Estimated by a model fitted to DFT

- tetragonal TaAs(001) deposited on trigonal CaSb2O6(10-12): ML-estimated r2SCAN+rVV10 (remark: this method failed a lab check: work of separation) ideal work of separation (W_sep) 2.9 J/m^2
- orthorhombic ZrGe2(010) deposited on trigonal Ag2F(10-10): ML-estimated r2SCAN+rVV10 ideal work of separation (W_sep) 2.4 J/m^2
- tetragonal Ba2HfS4(001) deposited on ferroelectric orthorhombic ZrO2(110): ML-estimated r2SCAN+rVV10 ideal work of separation (W_sep) 1.4 J/m^2
- Cmc21 MoP2(111) on Pm-3m FeNi3(110): ML-estimated r2SCAN+rVV10 ideal work of separation (W_sep) 3.8 J/m^2
- W(110) deposited on N-terminated Ti3AlN(001) (antiperovskite type): ML-estimated r2SCAN+rVV10 (remark: this method has passed no lab check, and failed one on pairs that react) separation work 4.1 J/m^2
- I4/mmm ZrH2(101) on Pnma SrNbO3(010): ML-estimated r2SCAN+rVV10 ideal work of separation (W_sep) 1.9 J/m^2
- P-62m CaP(10-10) on Pm-3m SrTiO3(100): ML-estimated r2SCAN+rVV10 ideal work of separation (W_sep) 1.6 J/m^2
- hexagonal Al5C3N(0001) deposited on cubic GaSb(111)A: ML-estimated r2SCAN+rVV10 ideal work of separation (W_sep) 0.5 J/m^2